Machine-learning estimates for materials that may not exist

formula, symmetry, system, method, remark, result
LiFeS2O8, "C2/m, monoclinic", -, ML-r2SCAN+U, -, bulk modulus K 47.7 GPa
Ca3LaIn3, P21/m, -, ML-r²SCAN, -, Drude plasma frequency 2.14 eV
Mg3PO4, P-3m1, (0001) surface, ML-RPBE, -, Ead of H using RPBE -0.10 eV
"a-Ga–Ge–Sb–Te (10 at.% Ga, 32 at.% Ge, 10 at.% Sb and 48 at.% Te)", -, -, ML-r2SCAN+rVV10, a learned potential made the glass, E_form -0.01 eV/atom
"a-Ga–Ge–Se (9 at.% Ga, 28 at.% Ge and 63 at.% Se)", -, -, ML-HSE, a learned potential made the glass, predicted bandgap without tail states 2.15 eV
Zn4PtIrGe2, "P-6m2, hexagonal", -, ML-r²SCAN, -, Drude plasma frequency 4.99 eV
"a-Fe–Si–B (44 at.% Fe, 39 at.% Si and 17 at.% B)", -, -, ML-r²SCAN, a learned potential made the glass, E_form 0.02 eV/atom
"a-Sn–Ge–Te–Se (5 at.% Sn, 7 at.% Ge, 69 at.% Te and 19 at.% Se)", -, -, ML-r2SCAN+rVV10, a learned potential made the glass, elastic modulus 19.1 GPa
Sb(01-12)–single-layer GaSe interface, -, -, ML-r2SCAN+rVV10, -, unrelaxed interfacial cleavage energy 0.29 J/m^2
PtAgBi2, P-3m1, "Pt and Ag on each other's sites, charge: 0", ML-r2SCAN+rVV10, -, close anti-site pair energy 0.75 eV
AuNiSr2P2(0001) surface, "P-6m2, hexagonal", -, ML-r²SCAN, -, γ_surf 1.15 J/m^2
Ca3C3Se, "P1, triclinic", "neutral Se monovacancy (VSe), Se-rich regime", ML-r²SCAN, -, energy of formation 4.55 eV